The numbers that follow are not calculations or measurements: all are machine-learned estimates of what the specified method would give. Some random noise has been added.

Using ML-HSE06, we find that the defect-defect binding energy for the C_O substitutional defect in the first coordination shell of a vacant O site in LaAlO3 (remark: all defects neutral) is 3.9 eV.
The defect-pair binding energy for the first-neighbour pair formed by Nb on the Ga sublattice and one Mg atom in place of a host Ga atom in GaP (F-43m) (remark: all defects neutral), according to ML-HSE06, is 2.4 eV.
In ML-r2SCAN, the interfacial segregation energy associated with Zn at an interstitial site where La5Si3 meets Ge(001) (remark: an idealized interface) is -2.6 eV.
ML-r2SCAN predicts the work of separation (relaxed, with the impurity staying on whichever surface gives the lower energy) for TiO2(110) (rutile structure) coated with Pd(001), with B at an areal density of 13.7 nm^-2 at the boundary (remark: not checked against measurements) to be 1.01 J/m2.
The ML-HSE06 data give the interstitial detachment energy (cost of moving the added interstitial far from the cluster, all species neutral) for a vacancy with one N on neighbouring lattice sites in Ge (Fd-3m) after capturing a single vanadium interstitial as 4.3 eV.
Applied to a defect pair in SiGe with Mg on the Ge sublattice next to an extra F atom between lattice sites, ML-HSE06 gives the defect-pair binding energy (all species neutral, positive for attraction) as 1.80 eV.
In the case of interstitial Cu at the interface that Si(001) forms with Ag3Sn (remark: an idealized interface), the solute segregation energy (energy with the dopant at its preferred interface site less that with it in the semiconductor) from ML-r2SCAN is -0.90 eV.
ML-r2SCAN+rVV10 predicts the work of separation (relaxed, with the impurity staying on whichever surface gives the lower energy) for the Ru(0001)/LiTaO3(10-10) (lithium niobate structure) interface after the addition of an amount of B equivalent to 2/3 ML (remark: this method failed a lab check: a work of adhesion's change between two substrates) to be 1.9 J/m².
For the segregation energy (minimum dopant energy over interface sites minus its energy within the semiconductor) for one Mg atom in place of a host Si atom in the interfacial region of IrGa/Si(110) (remark: an idealized interface), the ML-r2SCAN value is -4.06 eV.
Question: For one Ta atom in place of a host Cu atom and a vacant O site in adjacent positions in the Cu2O (Pn-3m) lattice, what is the neutral complex binding energy in ML-HSE06? Answer: about 0.16 eV.
With ML-r2SCAN, the minimum segregation energy (interface minus semiconductor interior, at the most favourable site) for the PdGe/Si(111) interface with the Cl_i defect (remark: an idealized interface) is -3.0 eV.
For reference, the ML-r2SCAN impurity-modified work of separation for the Pd(001)-on-Sr-ended orthorhombic perovskite-type SrSnO3(010) interface carrying 12.3 atoms of Ti per square nanometre (remark: not checked against measurements) is about 2.3 J/m2.
With exchange and correlation described by ML-HSE06, the binding energy (neutral pair relative to its separate neutral parts, positive if bound) for a vacancy left by a missing Sr atom and Ag occupying one Sr site side by side in SrTiO3 is -0.3 eV.
ML-r2SCAN+rVV10 | TiN(001) on rhombohedral perovskite-type LaAlO3(11-20) with 0.28 ML of F where the two meet (remark: this method failed a lab check: a work of adhesion's change between two substrates) | relaxed interfacial work of separation | about 1.46 J/m²
Within the ML-r2SCAN approximation, the best-site segregation energy (interface minus semiconductor interior) for Au at an interstitial site at the boundary between Ge(111) and a film of Ni3Si (Cu3Au type) (remark: an idealized interface) takes the value -2.6 eV.
Estimated segregation energy (best interface site versus semiconductor bulk, negative values favour pile-up) for F at an interstitial site at the WGe2/Si(111) interface (remark: an idealized interface) (ML-r2SCAN): -1.1 eV.
With ML-r2SCAN, the work of separation (relaxed separated slabs minus the joined interface, per unit area, with the impurity on its preferred side) for the Rh(111)/baddeleyite-type ZrO2(-111) interface with 11.3 atoms/nm² of H (remark: not checked against measurements) is 0.2 J/m².
